Neural-network predictions for real and hypothetical materials (not simulated directly):

ML-r²SCAN+rVV10 predicts that Tl2SnIBrCl2 (#107) has a ΔHf of -0.97 eV atom⁻¹.